ML-r2SCAN+rVV10 and r2SCAN predicts that BeCdTeSe (#24) has a total infrared absorption intensity of 1318 km/mol.
ML-r2SCAN+rVV10 and r2SCAN predicts that BaAg2GeSeTe3 (Cm) has a total infrared absorption intensity of 1008 km/mol.